{"formula": "ErPt2 on Si(111), with segregated Be", "xc": "ML-r²SCAN", "interface energy [J/m²]": 0.05}
{"formula": "TiZn3 contact on CdS(10-10)", "xc": "ML-r²SCAN", "interface energy [J/m²]": 0.09}
{"formula": "LaGe contact on AlN(0001)", "xc": "ML-r²SCAN", "interface energy [J/m²]": 1.69}
{"formula": "TaB2 on Si(111), with segregated Li", "xc": "ML-r²SCAN", "interface energy [J/m²]": 0.95}